# Approximate values from a learned model (not simulated directly)

Calculations on orthorhombic HfMgAg2Pd2 (Amm2) with ML-r2SCAN yield an interband contribution to ε2 at 1 eV of 33.